{"formula": "CdP (cadmium phosphide)", "sg": "F-43m, no. 216", "case": "(110) face", "xc": "ML-r2SCAN+rVV10", "ionization potential (IP) [eV]": 5.02}
{"formula": "In2Sn2O5 (indium tin oxide)", "sg": "C2/m, no. 12", "case": "(221) face", "xc": "ML-r2SCAN", "ionization potential (IP) [eV]": 5.08}
{"formula": "Ba2S3", "sg": "C2/c", "case": "(010) surface", "xc": "ML-r2SCAN", "ionization potential (IP) [eV]": 4.08}
{"formula": "Na4WO5 (sodium tungsten oxide)", "sg": "C2/c, no. 15", "case": "(111) face", "xc": "ML-r2SCAN", "ionization potential (IP) [eV]": 4.32}
{"formula": "CuBaO2", "sg": "P63mc", "case": "(10-13) surface", "xc": "ML-r2SCAN", "ionization potential (IP) [eV]": 3.13}
{"formula": "Be2O6TeZn(001) surface", "sg": "P-1, no. 2", "xc": "ML-r2SCAN", "ionization potential (IP) [eV]": 7.22}
{"formula": "CaGa2SnO6 (calcium gallium tin oxide)", "sg": "R3, no. 146", "case": "(10-11) face", "xc": "ML-r2SCAN", "ionization potential (IP) [eV]": 6.19}
{"formula": "GeMn12O47Sr15Zr3(010) surface", "sg": "Fdd2, no. 43", "xc": "ML-r2SCAN+rVV10", "ionization potential (IP) [eV]": 5.31}
{"formula": "MgIn2Al2O7", "sg": "I4/mmm", "case": "(101) surface", "xc": "ML-r2SCAN", "ionization potential (IP) [eV]": 6.22}
{"formula": "Al3BGa4N8(001) surface", "sg": "I-42d, no. 122", "xc": "ML-r2SCAN+rVV10", "ionization potential (IP) [eV]": 5.45}
{"formula": "GaAlSe3", "sg": "C2/m", "case": "(001) surface", "xc": "ML-r2SCAN+D4", "ionization potential (IP) [eV]": 6.02}
{"formula": "AsGeNa(10-10) surface", "sg": "P63mc, no. 186", "xc": "ML-r2SCAN", "ionization potential (IP) [eV]": 3.41}